{"compound": "Ba2SiSeO3", "space_group": "Immm", "method": "ML-r²SCAN+rVV10", "K_0 [GPa]": 77}
{"compound": "SbAsO4", "space_group": "P-1", "method": "ML-r²SCAN", "K_0 [GPa]": 30}
{"compound": "Sr8Ca2B5Au5", "space_group": "P63/m", "method": "ML-r²SCAN", "K_0 [GPa]": 36}
{"compound": "Mo5In2Nb2Sc2N7", "space_group": "P-3m1", "method": "ML-r²SCAN", "K_0 [GPa]": 224}
{"compound": "Ba3CdAg3Pt12Au", "space_group": "Cm", "method": "ML-r²SCAN", "K_0 [GPa]": 133}
{"compound": "AgPt4Au3S12", "space_group": "P3m1", "method": "ML-r²SCAN", "K_0 [GPa]": 61}
{"compound": "Y12Cu5Al", "space_group": "Immm", "method": "ML-r²SCAN", "K_0 [GPa]": 55}
{"compound": "MnCa24Zn5O30", "space_group": "C2/m", "method": "ML-r²SCAN+U", "K_0 [GPa]": 122}